ML estimates:

## V64ZnAl31C32 (P-6m2)
ML-DFT-PBEsol results
estimated energy gap: 0.00 eV

## Ba3CaPd3Si20 (Pm-3n)
ML-DFT-r2SCAN results
room-temperature resistivity: 81 μΩ·cm

## yttrium orthovanadate (YVO4) (I4_1/a), (001) facet
ML-r²SCAN+rVV10 results
surface energy σ: 1.01 J/m^2

## Fr2RbLaF6 (Fm-3m), (100) surface
ML-DFT-r2SCAN results
surface energy σ: 0.26 J/m^2

## FeBr2Cl (P2_1/c)
ML-r²SCAN+U+rVV10 results
formation energy from the elements: -0.75 eV/atom

## a-Zr0.51Hf0.21In0.19Ge0.09O1.9
ML-r²SCAN+rVV10 results
remark: a learned potential made the glass
elastic modulus: 128 GPa

## a-SiO2/a-HfO2 interface with Mg–Al oxide interlayer (cation ratio 75:25)
ML-DFT-r2SCAN results
remark: a learned potential made the glass; this method failed a lab check; the HfO2 is largely crystalline
ΔV_th: -0.254 V

## Mn3PdAl4 (Pmmm)
ML-DFT-r2SCAN results
shear modulus G: 71 GPa

## Pd5In3 deposited on ZnO(10-10)
ML-r²SCAN with HSE06 band edges results
remark: this method failed a lab check
φ_Bn: 0.13 eV

## Hf3Ni on SiO2
ML-DFT-r2SCAN results
remark: a learned potential made the glass
rigid work of separation: 3.07 J/m^2

## SrMg9Sn3 (C2/m)
ML-DFT-r2SCAN results
K_0: 41.7 GPa

## AgZn2GaTe4 (Pmn2_1), temperature: 300
ML-r²SCAN+rVV10 results
isotope-pure κ_ph at T = 300 K, averaged over directions (BTE, r2SCAN): 3.5 W/m-K